A fitted model's guesses

Ca0.5Pb0.5Zr0.75Ti0.25O3/Sr0.5Ba0.5HfO3 interface grown on Ba0.5Ca0.5ZrO3(001) | an ML model of a dielectric-dependent hybrid + SOC (remark: this method failed a lab check) | CBM of Ba0.5Sr0.5HfO3 relative to Ca0.5Pb0.5Zr0.75Ti0.25O3 1.26 eV
V3Fe3Ga [P-1] | ML-DFT (r2SCAN) | estimated band gap 0.00 eV
Pd2B/Si(110) metal-semiconductor junction, with interfacial Be | ML-DFT (r2SCAN) | specific interface energy γi 0.10 J/m²
Cu [Fm-3m], dilute Pt solute | ML-DFT (r2SCAN) | impurity solution energy relative to its pure element -0.59 eV
BL VSiTe3 | ML-r²SCAN+rVV10 (remark: this method failed a lab check) | work of separation W_sep 0.290 J/m²
amorphous Si51Te49 | ML-DFT (r2SCAN) (remark: a learned potential made the glass) | total dielectric constant (electronic + ionic) 11.8
amorphous Ta64Lu23Sn4Sb9 | ML-r²SCAN with HSE06's shift (remark: a learned potential made the glass; this method failed a lab check) | estimated optical band gap (Tauc) 2.56 eV
Al3Sc(111) on B2O3(01−11) (trigonal boria structure) | ML-r²SCAN+rVV10 with HSE06 band edges | ΦBn 2.92 eV
Be4SiN4 [Cm] | ML-hybrid DFT (HSE06) | high-frequency dielectric constant ε∞ 4.30
Ca4NiAl2Si3O14 [P1] | ML-DFT (r2SCAN) | enthalpy of formation -3.11 eV/atom
Pt2RuTa(001) surface [P4/mmm] | ML-RPBE | ΔE_C (RPBE) 1.77 eV
Sr7LaTa15TcO48 [P3] | ML-hybrid DFT (HSE06) | estimated band gap 3.79 eV
amorphous Ge17Si8Se75 | ML-r²SCAN+D3 (remark: a learned potential made the glass) | formation energy E_f -0.17 eV/atom
Ga2CuSe4 [Fd-3m] | ML-DFT (r2SCAN) (remark: without LO-TO splitting) | top zone-centre optical mode 250 cm-1
In0.8125Ga0.1875As0.625Sb0.375/In0.125Ga0.875Sb on In0.125Al0.875Sb(001) | ML-HSE06 + SOC (remark: this method failed a lab check) | VBM of In0.8125Ga0.1875As0.625Sb0.375 relative to In0.125Ga0.875Sb -0.27 eV
MnLiCl3 [R-3] | ML-r²SCAN+U+rVV10 | shear modulus μ 16.3 GPa